Properties predicted by machine learning for possibly hypothetical materials.

When amorphous silicon boron potassium oxide (B/(Si+B+K) = 0.2, K/(Si+B+K) = 0.07) is calculated with ML-r2SCAN+rVV10 (remark: a learned potential made the glass), the material density is 2.15 g/cc. We ran ML-r2SCAN+rVV10 on amorphous aluminum zirconium lanthanum oxide (Zr/(Al+Zr+La) = 0.45, La/(Al+Zr+La) = 0.09) (remark: a learned potential made the glass) and found that its material density is 4.69 g/cc.